Learned estimates of DFT results for real and hypothetical materials.

Calculations on a neutral Cr-site vacancy in YCr2Te4 (yttrium chromium telluride) in Fd-3m, No. 227 (Cr-rich regime) with ML-r2SCAN+rVV10 yield a formation energy E_f of 1.24 eV.